Values estimated by a neural network for real and hypothetical materials.

interface of Ge with GaP0.375As0.625, coherently strained to (001)-oriented Al0.75Ga0.25As by ML-HSE06 with spin–orbit coupling (remark: this method failed a lab check) => valence-band edge of Ge above that of GaAs0.625P0.375 0.66 eV
As60Sb32Sn8 glass by ML-r²SCAN (remark: a learned potential made the glass) => dielectric constant κ (static) 31.6
amorphous La43As37Y16Ti4 oxynitride with 31% N by ML-r²SCAN (remark: a learned potential made the glass) => E_form -2.47 eV atom⁻¹
B–N–H glass (18 at.% B, 74 at.% N and 8 at.% H, 2.595 g/cc) by ML-r2SCAN+rVV10 (remark: a learned potential made the glass) => E_form -0.07 eV atom⁻¹
amorphous SiO2/HfO2 with an oxide layer of 75% Ho and 25% Lu by ML-r²SCAN (remark: a learned potential made the glass; this method failed a lab check; the HfO2 is largely crystalline) => shift in threshold voltage -0.314 V
Ti6AlSb (111) surface (space group Pm-3) by ML-r²SCAN => work function 3.62 eV
Na2HfGeO5 (space group P21/c), (100) surface by ML-r²SCAN => valence band maximum below the vacuum level 5.91 eV
interface of Cd0.625Zn0.375Se with Cd0.9375Mg0.0625S0.3125Se0.6875, coherently strained to (001)-oriented AlAs0.375Sb0.625 by ML-HSE06 with spin–orbit coupling (remark: this method failed a lab check) => conduction-band edge of Cd0.9375Mg0.0625S0.3125Se0.6875 above that of Zn0.375Cd0.625Se -0.13 eV
Ca24Pu5ReO36 (space group P2/c) by ML-HSE06 => estimated band gap 2.13 eV
interface of YLuO3 with Pb0.5Sr0.5TiO3, coherently strained to (001)-oriented SrTiO3 by an ML model of a dielectric-dependent hybrid with spin–orbit coupling (remark: this method failed a lab check) => valence-band edge of YLuO3 above that of Sr0.5Pb0.5TiO3 -0.62 eV
KTbSe2 (space group R-3m) by ML-HSE06 => clamped-ion dielectric permittivity ε(∞) 4.95
AlN(0001)A (P6_3mc) on TeO2(101) (P4_12_12) by ML-r2SCAN+rVV10 with HSE06 band edges => valence-band edge of AlN above that of TeO2 -0.16 eV
HfSiSe3 (space group R-3), neutral V_Si, Si-rich by ML-r2SCAN+rVV10 => defect formation energy 1.10 eV
LaPd2Zn2 (space group P4/nmm) by ML-r²SCAN (remark: without LO-TO splitting) => top zone-centre optical mode 204 cm-1
Na2WTe4O12 (space group C2/c) by ML-HSE06 => estimated band gap 4.22 eV
Sr3Al2P4 (space group P4) by ML-r2SCAN and r2SCAN+rVV10 => clamped-ion dielectric permittivity ε(∞) 7.34
amorphous Zr51N31C10H8 at 2.550 g/cm³ by ML-r2SCAN+rVV10 (remark: a learned potential made the glass) => E_form -1.17 eV atom⁻¹
MgIrO3 (space group Cmcm), neutral O vacancy, O-rich by ML-r²SCAN => defect formation energy 3.26 eV
FeBO3 (space group R-3c) by ML-HSE06 => clamped-ion dielectric permittivity ε(∞) 4.38
TbAuIn (space group P63/mmc) by ML-r²SCAN => E_form -0.81 eV atom⁻¹
crystalline Os/ZrO2, with 2 interfacial O atoms per nm² by ML-r²SCAN (remark: a learned potential made the glass) => unrelaxed W_ad 1.88 J m⁻²
ScRu on H-terminated diamond(001) by ML-r2SCAN with HSE06 band edges (remark: this method failed a lab check) => Φ_Bn 4.20 eV
LiGdCu6O8 (space group P-1), vacancy-mediated oxygen self-diffusion, ion charge: -2, path: the easiest by ML-r2SCAN+U on a learned potential's paths => barrier height for migration 0.85 eV
Ti3NbAs2 (space group I4mm), (001) surface by ML-r²SCAN => r²SCAN adsorption energy of CO -1.48 eV